Estimated by a model fitted to DFT

compound, symmetry, case, method, remark, result
MgO, -, "mobile interstitial N, q = +3, rock-salt", estimated r2SCAN, -, long-range migration barrier 1.19 eV
"crystalline InGaZnO4, with Ga and Zn ordered in rows", -, Fe on interstitial sites in charge state +1, ML-predicted r2SCAN, -, migration barrier 0.44 eV
monoclinic HfO2, P21/c, "Ta_Hf substitution paired with an extra, interstitial Li atom", ML-estimated HSE06, -, binding energy for E_F pinned at mid-gap -0.13 eV
bixbyite Y2O3, -, nearest-neighbor pair of La replacing an Y atom and substitutional Al on the Y sublattice, estimated HSE06, shallow levels aren't counted, +1/0 level relative to the VBM 0.89 eV
α-quartz SiO2, -, Na on Si's site next to S on O's site, ML-HSE06, -, binding energy when E_F lies at mid-gap 3.47 eV
silicon, -, Ni_i-O_i pair, ML-HSE06, -, E_B (neutral) 0.36 eV
wurtzite BeO, -, nearest-neighbour pair of the B-on-Be substitution and substitutional Mo on the Be site, estimated HSE06, -, binding energy (positive if they attract) (Fermi level at the valence band's top) -1.21 eV
rutile SnO2, P42/mnm, As on Sn's site next to Te on O's site, estimated HSE06, shallow levels aren't counted, "+3/+1 level, VBM-referenced 0.9 eV"
bixbyite In2O3, Ia-3, Zn on In's site next to interstitial Cl, estimated HSE06, -, stabilization energy of the pair in Zn_In(+1) + Cl_i(+1) → Zn_In–Cl_i(+2) 0.3 eV
"Hf0.5Zr0.5O2 in hafnia's polar orthorhombic form, with Hf and Zr in alternate (001) planes", -, substitutional Fe on the Zr sublattice next to a Ta atom occupying a Zr site, ML-HSE06, shallow levels aren't counted, transition level above valence band (-2/-3) 5.25 eV
wurtzite GaN, P63mc, "As on N's site next to interstitial vanadium (V, which isn't a vacancy)", surrogate HSE, shallow levels aren't counted, transition level above valence band (+3/+2) 1.32 eV
gallium monoarsenide, -, pair made of the hydrogen interstitial and the vanadium interstitial, ML-estimated HSE06 hybrid DFT, -, "pairing energy ((H_{i}–vanadium_{i})^+1 formed from H_{i}^+1 + vanadium_{i}^0, energy released on pairing) 1.28 eV"
TiN, Fm-3m, "vacancy-mediated Mn diffusion, rock-salt, on N's site, paired with a vacancy of N", estimated r2SCAN, -, diffusion barrier 3.56 eV
BN, F-43m, Mg occupying one B site adjacent to Ge occupying one B site, ML-estimated HSE06, -, binding energy for E_F pinned at mid-gap 0.58 eV
ZrO2, -, "interstitial N, q = +1, monoclinic", ML-estimated r2SCAN, -, migration barrier 2.23 eV
rhombohedral LaAlO3, -, Be at an interstitial site directly beside the Si_La substitutional defect, ML-predicted HSE06, shallow levels aren't counted, thermodynamic +1/-1 level above the valence band 4.73 eV